Please note that all values here are machine-learned estimates of the indicated method's results, not actual calculations or measurements. Some random noise has been added.

This section concerns the nearest-neighbour pair of the Mo monovacancy and the Ti-on-Mo substitution in monolayer MoS2 (remark: all defects neutral), whose pairwise binding energy in ML-predicted HSE06 is about 1.01 eV.
The ML-predicted HSE06 binding energy (drop in energy from two distant neutral defects to one neutral pair) for a complex of an extra Pd atom between lattice sites and one Al atom in an interstitial position at nearest-neighbour separation in rutile GeO2 is 0.88 eV.
We consider Be at a site normally held by B as a nearest neighbour of Mo at an interstitial site in cubic BN, for which the ML-predicted HSE06 neutral-pair binding energy is 5.6 eV.
The pair stabilization energy (energy saved by combining two neutral defects into a neutral complex) that ML-predicted HSE06 assigns to the nearest-neighbour pair of an interstitial Zn atom and a single Ag interstitial in quartz-type GeO2 is 0.38 eV.
Within the ML-predicted HSE06 approximation, the neutral-state binding energy for the 1NN complex of a vacancy left by a missing Ga atom with an extra N atom between lattice sites in zinc-blende GaSb takes the value about 1.3 eV.
What does ML-predicted HSE06 give for the pair binding energy (energy of the isolated neutral defects minus that of the neutral pair) of the nearest-neighbour pair of one N atom adsorbed on the sheet and Si substituting for S in monolayer MoS2? 1.24 eV.
The pair binding energy (energy of the isolated neutral defects minus that of the neutral pair) obtained with ML-predicted HSE06 for interstitial Nb with one O atom in an interstitial position as its nearest neighbour in fluorite CaF2 is 8.0 eV.
Our ML-predicted HSE06 estimate of the pairwise binding energy for one Ti atom in an interstitial position paired with an interstitial S atom at nearest-neighbour distance in fluorite CaF2 (remark: all defects neutral) is 7.25 eV.
The complex binding energy (sum of the two neutral formation energies minus that of the neutral pair) that ML-predicted HSE06 assigns to the P_Zr substitutional defect next to the Ni interstitial in ZrO2 is 1.90 eV.
Going by ML-predicted HSE06, the binding energy (cost of moving the two defects far apart, all species neutral) for the nearest-neighbour configuration of Cu at an interstitial site and one Ni atom in place of a host Zn atom in ZnS should be 1.7 eV.
